Estimated by a model fitted to DFT

| Formula | Method | Remark | W<sub>sep</sub> [J m⁻²] |
|---|---|---|---|
| I4/mcm TiSb<sub>2</sub> (110) covered by F-43m NiMnSb (100) | ML-estimated r²SCAN+rVV10 | - | 2.54 |
| R-3m Bi<sub>2</sub>Te<sub>3</sub> (0001) covered by P6<sub>3</sub>/mmc Mg (0001) | ML-estimated r²SCAN+rVV10 | this method failed a lab check: work of separation | 0.57 |